Surrogate-model predictions

hafnium(IV) oxide (Pca2_1), Ca(Hf)–N(O) center | estimated HSE06 | E_b (Ca(Hf) (q = -2) + N(O) (q = +1) ⇌ (Ca(Hf)–N(O)) (q = -1), positive means attraction) 0.66 eV